Formula  Space group  System  Method  Remark  Result
ZrSiO$_{4}$  I4$_{1}$/a  neutral missing Zr atom (v$_{\mathrm{Zr}}$), Zr-rich  ML-r2SCAN meta-GGA  -  defect formation energy 16.49 eV
amorphous Sb78B22 oxynitride with 14% N  -  -  ML-r²SCAN with HSE06's shift  a learned potential made the glass; this method failed a lab check  estimated Tauc gap 3.42 eV
Mg$_{5}$In$_{2}$Sb$_{6}$  Pbam  -  ML-r2SCAN meta-GGA  -  estimated band gap 0.30 eV
trigonal TiS$_{2}$(0001)/ferroelectric orthorhombic ZrO$_{2}$(100) heterostructure  -  -  ML-r²SCAN+rVV10 with HSE06 band edges  -  valence offset (film less substrate) 1.97 eV